A fitted model's guesses for known or invented materials (not calculations).

RbFeS2 in C2/c; ML-r2SCAN+rVV10 and HSE06; electronic permittivity: 4.46
Bi1 Br3 Lu2 O3 in P2₁/m; ML-DFT-r2SCAN; electronic permittivity by r2SCAN: 4.18
Cd1 P1 S1 Se2 in C2/m; ML-DFT-HSE06; electronic permittivity: 6.32
Ni1 O6 Y2 Zn1 in R3̄; ML-r2SCAN+U; electronic permittivity: 7.31
As4 Cd1 In4 S1 in R3m; ML-DFT-r2SCAN; electronic permittivity by r2SCAN: 11.6
Ba3 Fe1 S6 U1 in P4/nmm; ML-r2SCAN and r2SCAN+rVV10; electronic permittivity: 6.40
CuCrS2 in P63mc; ML-HSE06, on the structure from r2SCAN+rVV10; electronic permittivity: 9.7
La2 Mg1 O4 in Cmce; ML-DFT-HSE06; electronic permittivity: 4.13
Ag1 Al2 Li1 Se4 in I4̄; ML-DFT-r2SCAN; electronic permittivity by r2SCAN: 5.29
As1 In6 P1 Se4 Te2 in P2₁/c; ML-DFT-r2SCAN; electronic permittivity: 7.92
SrV2F12 in C2/c; ML-HSE06, on the structure from r2SCAN+U; electronic permittivity: 2.36
Ag2 Cd1 Ge1 Se2 Te2 in C2; ML-r2SCAN and r2SCAN+rVV10; electronic permittivity: 10.5